amorphous Zr<sub>41</sub>Ti<sub>16</sub>Ta<sub>12</sub>Si<sub>31</sub> (at.%) was studied in ML-DFT (r2SCAN) (remark: a learned potential made the glass), where its formation energy equals -0.45 eV/atom.